Approximate values: calculated results with some random noise added.

For the ΔEm for 3D migration for Pd migration by the vacancy mechanism in Cu (Fm-3m, fcc, on Cu's site, paired with a vacancy of Cu), the approximate DFT (r2SCAN) value is 0.6 eV.
Here the E_seg (relative to bulk GaAs) for Cd in place of Al or Ga at the interface of AlAs on GaAs(001) (1.56×10¹⁴ per cm²) is given by approximate hybrid DFT (HSE06) as 0.03 eV.
Entry for an Al(Ti)-H(i) pair in anatase titania (I41/amd, #141): approximate hybrid DFT (HSE06) association energy (energy released on pairing) for Fermi energy at the conduction band edge = 0.46 eV.
If approximate r²SCAN+rVV10 with HSE06 band edges is used for monolayer PtSTe stacked on monolayer PtSe2 (remark: this method failed a lab check: barrier for holes), the resulting hole barrier from PtSe2 into PtSTe is about -0.5 eV.
In this work, the intergranular segregation free energy for Nb in the Rh matrix (T = 650 K) at the approximate DFT (r2SCAN) level is -0.41 eV.
